ML-r2SCAN gives YHfNi (Cmcm, #63) an absolute value of the spin polarization at EF of 2.8 %.
ML-r2SCAN+U predicts that Mn2IrO6 (Pbcn, #60) has an absolute value of the spin polarization at EF of 98.6 %.
ML-r2SCAN predicts that MnCo3 (P6_3/mmc, #194) has an absolute value of the spin polarization at EF of 62.4 %.
ML-r2SCAN gives ThMn4Ni2SnN (I-4m2, #119) an absolute value of the spin polarization at EF of 0.8 %.